# Properties predicted by machine learning for materials that may not exist (not first-principles results)

ML-r2SCAN meta-GGA gives a (103)-oriented Co1 Ir2 Ru6 surface (space group #139) an E_vac − E_F of 4.78 eV.
ML-r2SCAN meta-GGA gives a (100)-oriented Sn4 V11 surface (space group #136) an E_vac − E_F of 4.16 eV.
ML-DFT-LDA predicts that a (21-32)-oriented Ca1 Rh5 surface (space group #191) has an E_vac − E_F of 4.53 eV.
ML-DFT (PBEsol) predicts that a (111)-oriented ordered Hf1.5Zr1.5Nb2N4 surface (space group #83) has an E_vac − E_F of 3.12 eV.
ML-r2SCAN meta-GGA predicts that the (110) surface of Li3Ir8Au (space group C2/m) has an E_vac − E_F of 4.26 eV.
ML-r2SCAN meta-GGA predicts that a (010)-oriented Au2 Ba5 surface (space group #2) has an E_vac − E_F of 2.33 eV.
ML-r2SCAN meta-GGA gives the (301) surface of Hf2CrP2 (space group P4/mbm) an E_vac − E_F of 3.90 eV.
ML-r2SCAN+rVV10 predicts that the (150) surface of Zr3BaTe2 (space group Immm) has an E_vac − E_F of 3.01 eV.
ML-r2SCAN meta-GGA gives the (211) surface of Ca2MgAg2 (space group P4/mbm) an E_vac − E_F of 3.12 eV.
ML-r2SCAN meta-GGA gives a (0001)-oriented B2 Mg3 Y1 surface (space group #191) an E_vac − E_F of 3.45 eV.
ML-r2SCAN+rVV10 gives a (101)-oriented Mn3 V2 Zr1 surface (space group #123) an E_vac − E_F of 3.82 eV.
ML-r2SCAN meta-GGA gives a (103)-oriented C2 Ga4 Zr1 surface (space group #139) an E_vac − E_F of 4.11 eV.